Machine-learning estimates for possibly hypothetical materials (not first-principles results).

With ML-r²SCAN with HSE06 band edges, we obtain for LaIr2/Si(110) (remark: this method failed a lab check) an n-SBH of 0.57 eV.

Calculations on NbNi3 on InP(110) with ML-r²SCAN with HSE06 band edges (remark: this method failed a lab check) yield an n-SBH of 0.33 eV.

With ML-r²SCAN with HSE06 band edges, we obtain for ZrNi3/ZnSe(001) (remark: this method failed a lab check) an n-SBH of 0.95 eV.

Calculations on Ti5Ge3/Ge(111) with ML-r²SCAN with HSE06 band edges (remark: this method failed a lab check) yield an n-SBH of 0.56 eV.

With ML-r²SCAN with HSE06 band edges, we obtain for AuCu3/3C-SiC(001) (remark: this method failed a lab check) an n-SBH of 0.53 eV.

Calculations on Hf/4H-SiC(000-1) with ML-r²SCAN with HSE06 band edges (remark: this method failed a lab check) yield an n-SBH of 0.74 eV.

With ML-r²SCAN with HSE06 band edges, we obtain for YCo5/β-Ga2O3(001) (remark: this method failed a lab check) an n-SBH of 0.09 eV.

Calculations on Nb2AlC/Si(001), with B segregation with ML-r²SCAN with HSE06 band edges (remark: this method failed a lab check) yield an n-SBH of 0.33 eV.

Calculations on IrTe2/Si(001), with Te segregation with ML-r²SCAN with HSE06 band edges (remark: this method failed a lab check) yield an n-SBH of 0.44 eV.

With ML-r²SCAN with HSE06 band edges, we obtain for Rh2Ge/Si(111) (remark: this method failed a lab check) an n-SBH of 0.64 eV.

With ML-r²SCAN with HSE06 band edges, we obtain for ScNiGa2/AlP(110) (remark: this method failed a lab check) an n-SBH of 0.52 eV.

Calculations on YGa on AlGaN2(000-1) with ML-r²SCAN with HSE06 band edges (remark: this method failed a lab check) yield an n-SBH of 1.75 eV.

With ML-r²SCAN with HSE06 band edges, we obtain for ErAu/β-Ga2O3(001) (remark: this method failed a lab check; 4f levels left out) an n-SBH of -0.14 eV.

With ML-r²SCAN with HSE06 band edges, we obtain for Pd2Si on AlGaN2(0001) (remark: this method failed a lab check) an n-SBH of 1.95 eV.

With ML-r²SCAN with HSE06 band edges, we obtain for CuAl2 on InP(001) (remark: this method failed a lab check) an n-SBH of 0.25 eV.

Calculations on Zr2Si on GaN(10-10) with ML-r²SCAN with HSE06 band edges (remark: this method failed a lab check) yield an n-SBH of 0.78 eV.

With ML-r²SCAN with HSE06 band edges, we obtain for LaIr2/Ge(110) (remark: this method failed a lab check) an n-SBH of 0.56 eV.

Calculations on PdTe2/AlN(000-1) with ML-r²SCAN with HSE06 band edges (remark: this method failed a lab check) yield an n-SBH of 3.36 eV.

Calculations on NbNi3/c-BN(001) with ML-r²SCAN with HSE06 band edges (remark: this method failed a lab check) yield an n-SBH of 3.50 eV.

Calculations on Ta5B6/4H-SiC(000-1) with ML-r²SCAN with HSE06 band edges (remark: this method failed a lab check) yield an n-SBH of 1.03 eV.

With ML-r²SCAN with HSE06 band edges, we obtain for ScPt3/O-terminated diamond(001) (remark: this method failed a lab check) an n-SBH of 3.60 eV.

With ML-r²SCAN with HSE06 band edges, we obtain for ErAu/InAlP2(001) (remark: this method failed a lab check; 4f levels left out) an n-SBH of 0.78 eV.

With ML-r²SCAN with HSE06 band edges, we obtain for LuSi/diamond(001) (remark: this method failed a lab check) an n-SBH of 4.32 eV.

Calculations on ScCu/diamond(001) with ML-r²SCAN with HSE06 band edges (remark: this method failed a lab check) yield an n-SBH of 4.12 eV.

With ML-r²SCAN with HSE06 band edges, we obtain for LaPb3/GaN(0001) (remark: this method failed a lab check) an n-SBH of 0.98 eV.

Calculations on VSb2/β-Ga2O3(-201) with ML-r²SCAN with HSE06 band edges (remark: this method failed a lab check) yield an n-SBH of 0.35 eV.

With ML-r²SCAN with HSE06 band edges, we obtain for MoN/InAs(001) (remark: this method failed a lab check) an n-SBH of -0.41 eV.

Calculations on AuGa2/AlGaN2(000-1) with ML-r²SCAN with HSE06 band edges (remark: this method failed a lab check) yield an n-SBH of 2.09 eV.

With ML-r²SCAN with HSE06 band edges, we obtain for Ta2AlC/InAlP2(001) (remark: this method failed a lab check) an n-SBH of 0.89 eV.

Calculations on ScPd on Ge(001) with ML-r²SCAN with HSE06 band edges (remark: this method failed a lab check) yield an n-SBH of 0.28 eV.

Calculations on LaPd5/GaAs(001) with ML-r²SCAN with HSE06 band edges (remark: this method failed a lab check) yield an n-SBH of 0.68 eV.

Calculations on MoAl5/Ge(001) with ML-r²SCAN with HSE06 band edges (remark: this method failed a lab check) yield an n-SBH of 0.53 eV.